Calculated results with some random noise added

monoclinic HfO2 (P21/c), 1NN complex of one H atom in an interstitial position with one N atom in an interstitial position / approximate HSE06 (remark: H_i–N_i(-2) can rearrange into a lower defect; the host may rearrange around H_i–N_i(-2); H_i–N_i can rearrange into a lower defect) / location of ε(0/-2) above the valence band edge: 3.12 eV
α-Al2O3, N_O-V_Al complex / approximate HSE06 (remark: N_O–v_Al can rearrange into a lower defect) / transition level above valence band (-1/-3): 3.48 eV